Estimates, from a fitted model

Bear in mind that TlBaVIF₇ has an ML-estimated band-gap energy of 1.3 electron volts. Bear in mind that GaGdN₃ [R3̄c, #167] has an ML-estimated temperature of fusion of 1798 kelvin. Bear in mind that Mn0.15Ni0.85Se has an ML-estimated band-gap energy of 0.41 electron volts. Bear in mind that Cs₂Se (caesium selenide) has an ML-estimated band-gap energy of 2.3 electron volts. Bear in mind that NaSe₀.₂S₀.₈ has an ML-estimated average volume per atom of 22.7 Å³. Bear in mind that ReKS₄ has an ML-estimated band-gap energy of 1.8 electron volts. Bear in mind that Sn₀.₁₁Ge₀.₈₉S has an ML-estimated direct gap of 2.34 electron volts. Bear in mind that Nb₁.₉₅Ge₂.₀₅ has an ML-estimated Debye temperature of 504 K. Bear in mind that NiGaS₂ has an ML-estimated band-gap energy of 0.06 electron volts. Bear in mind that Ir₀.₁₃Co₀.₈₇O₂ has an ML-estimated average volume per atom of 10.65 Å³. Bear in mind that Ce₀.₈₅La₀.₁₅Si₆.₀₉ (Pm3̄m, #221) has an ML-estimated Debye temperature of 365 K. Bear in mind that Co₂Ti₄Si₅ has an ML-estimated Young's modulus of 358 gigapascals. Bear in mind that Ag₃Sc₂RbTe₅ has an ML-estimated total thermal conductivity of 0.56 W/(m K). Bear in mind that Mn₃Ge₂Te₆ has an ML-estimated total thermal conductivity of 1.30 W/(m K).